Estimated by a model fitted to DFT

estimated DFT-HSE06 run on α-quartz SiO2 in P3221, interstitial K next to interstitial Li finished: binding energy (positive if they attract) (K_i(+1) + Li_i(+1) → K_i–Li_i(+2)) = -1.02 eV
estimated DFT-HSE06 run on cadmium(II) telluride (CdTe), defect pair of Fe at the Cd position and S at the Te position finished: binding energy (positive if they attract) (between neutral defects) = 0.15 eV